Estimates from a network trained on simulations for materials that may not exist:

Calculations on GaF3 (10-14) (R-3c) on top of CaMg2Sb2 (0001) (P-3m1) with ML-r2SCAN+rVV10 (remark: this method failed a lab check) yield an interface separation energy of 1.32 J m⁻².
With ML-r2SCAN+rVV10, we obtain for Pt3Si (10-1) (C2/m) on top of GaSb (110) (F-43m) (remark: this method failed a lab check) an interface separation energy of 1.86 J m⁻².
With ML-r2SCAN+rVV10, we obtain for Pm-3m LaCd(111) on I4/mmm CaO2(001) (remark: this method failed a lab check) an interface separation energy of 6.53 J m⁻².
With ML-r2SCAN+rVV10, we obtain for Na (100) (Im-3m) on top of HfRu (100) (Pm-3m) (remark: this method failed a lab check) an interface separation energy of 1.45 J m⁻².
Calculations on AlSb (110) (F-43m) on top of Li2CN2 (213) (I4/mmm), lattice match 2 with ML-r2SCAN+rVV10 (remark: this method failed a lab check) yield an interface separation energy of 0.46 J m⁻².
Calculations on PtSe2 (0001) (P-3m1) on top of MgO (100) (Fm-3m) with ML-r2SCAN+rVV10 (remark: this method failed a lab check) yield an interface separation energy of 0.42 J m⁻².
With ML-r2SCAN+rVV10, we obtain for ZrW2 (100) (Fd-3m) on top of BeAl2O4 (100) (Pnma) (remark: this method failed a lab check) an interface separation energy of 2.89 J m⁻².
With ML-r2SCAN+rVV10, we obtain for MgGeO3 (110) (C2/c) on top of MoSe2 (0001) (P63/mmc) (remark: this method failed a lab check) an interface separation energy of 0.33 J m⁻².
With ML-r2SCAN+rVV10, we obtain for Pd2Si (11-21) (P-62m) on top of ZnSb2O6 (101) (P42/mnm) (remark: this method failed a lab check) an interface separation energy of 1.95 J m⁻².
Calculations on Cmmm Ta5B6(010) on Imm2 Cu2GeTe3(010) with ML-r2SCAN+rVV10 (remark: this method failed a lab check) yield an interface separation energy of 1.89 J m⁻².
Calculations on P-4m2 InGaAs2(100) [zincblende (110)] on P-3m1 SnSe2(0001) with ML-r2SCAN+rVV10 (remark: this method failed a lab check) yield an interface separation energy of 0.29 J m⁻².
With ML-r2SCAN+rVV10, we obtain for W2C (010) (Pbcn) on top of NiB (111) (Cmcm) (remark: this method failed a lab check) an interface separation energy of 4.37 J m⁻².
Calculations on BaSiN2 (010) (Cmce) on top of Mg2SiO4 (100) (Pnma) with ML-r2SCAN+rVV10 (remark: this method failed a lab check) yield an interface separation energy of 1.30 J m⁻².
With ML-r2SCAN+rVV10, we obtain for MnSb (10-10) (P63/mmc) on top of CaGeN2 (001) (I-42d), lattice match 2 (remark: this method failed a lab check) an interface separation energy of 1.63 J m⁻².
With ML-r2SCAN+rVV10, we obtain for CoGe (001) (C2/m) on top of Ba3V2O8 (01-12) (R-3m) (remark: this method failed a lab check) an interface separation energy of 1.09 J m⁻².
With ML-r2SCAN+rVV10, we obtain for KLaO2 (0001) (R-3m) on top of NaInS2 (10-14) (R-3m) (remark: this method failed a lab check) an interface separation energy of 0.21 J m⁻².